| Compound | Symmetry | Theory | Static εr |
|---|---|---|---|
| Na2Ca5Nb2P4S12O9 | C2 | ML-DFT (r2SCAN) | 10 |
| Mo2Sb2O11 | C2/m | ML-DFT (r2SCAN) | 18 |
| ZrN2O5 | C2/m | ML-r2SCANh | 9 |
| BaGa2SiSe6 | P1 | ML-r2SCAN and r2SCAN+rVV10 | 13 |
| Mg2ZrS4 | Pbam | ML-HSEsol | 41 |
| NpCl3 | P21/c | ML-r2SCAN+rVV10 and HSE06 | 10 |
| Ho3ScO6 | R-3 | ML-hybrid DFT (HSE06) | 13 |
| Y(SeO3)F | P-1 | ML-DFT (r2SCAN) | 8 |
| Mg2CoTa2O8 | C2/c | ML-r2SCAN+U, with HSE06's ε∞ | 14 |
| La2Pd2O7 | Fd-3m | ML-DFT (r2SCAN) | 19 |
| K2Zr(NH2)6 | R-3c | ML-DFT (r2SCAN) | 13 |
| Ca6LaTa6AgO23 | I-4m2 | ML-DFT (r2SCAN) | 49 |
| SrZnFe3F12 | C2/m | ML-r2SCAN+U and HSE06 | 9 |
| ordered AgTa0.25Nb0.75O3 | R3 | ML-DFT (r2SCAN) | 70 |
| Li2SnSeS2 | P1 | ML-r2SCAN+rVV10 | 8 |
| Pb2TbAl3O8 | Pn-3m | ML-r2SCAN and HSE06 | 15 |